Estimates for ideal, clean interfaces

formula	method	remark	ideal work of separation [J m-2]
3C-Ag(110) covered by Cu3Au-type VIr3(100)	estimated r2SCAN+rVV10	-	3.2
cubic TiC(100) covered by CaCu5-type YCo5(10-10)	estimated r2SCAN+rVV10	-	3.2
Pm-3m BaNbO3(110) on R32 Ni3S2(21-31)	estimated r2SCAN+rVV10	-	1.4
tetragonal CaO2(001) covered by body-centered cubic Na(100)	estimated r2SCAN+rVV10	this method failed a lab check: work of separation	0.9